Estimates, from a fitted model

# ML-estimated Vickers hardness [GPa]; ML-estimated formation enthalpy [eV/atom]; ML-estimated melting point [K]
CaMn2: 3.67, 0.02, 1300
TiFe6Ge5.04Ga0.96: 8.2, -0.25, 1400
NbBY: 7.0, -0.45, 1900
Au0.81Co0.19: 1.98, 0.08, 1200
Ta2S3O14: 5.01, -2.03, 1000
Fe2.01Mn0.03S2.831Cl0.149O8: 3.20, -1.46, 880
RbO10: 1.35, -0.22, 370
Zr0.3W0.7C: 21.0, -0.39, 3100
TiZn22: 2.84, -0.08, 840
Hf0.83Nb0.17B2: 21.2, -1.04, 3400
ZnTm2Se4 (Fd-3m): 2.91, -1.72, 1700
YGe6 (Pm-3m): 2.97, -0.23, 860
Bi2Rh3Sn2Te2: 4.18, -0.39, 1200
NNiB2: 16.0, -0.41, 1500
Ti2Al0.7Ga0.3N: 3.72, -1.22, 2200
B6Te6Pd (C2/m): 4.34, 0.01, 1100
InSn2Se3: 0.99, -0.49, 940
SrZnSi: 3.84, -0.45, 1400
BaLiVS3: 2.85, -1.67, 1400
Au2Se3: 1.13, 0.00, 760
Ho3P2: 4.55, -1.49, 2300
Co0.9Cr1.1FeGe: 6.6, -0.14, 1400
Rb2MnN2: 2.21, -0.31, 960
CoCu5: 2.92, 0.06, 1200
Hf0.1Zr0.9B2: 20.4, -1.07, 3400
InCo5: 2.90, 0.02, 1400
Hf0.3Zr0.7: 1.93, -0.06, 2000
Zr5Lu3Se: 3.10, -0.47, 1700
Cs0.8Tc0.2P7: 3.82, -0.23, 910
Cr3.3Pb0.9Sn0.1: 5.7, 0.17, 1500
Ta0.88Re0.12: 4.50, -0.12, 3000
PbGe2Te2S2: 1.11, -0.33, 820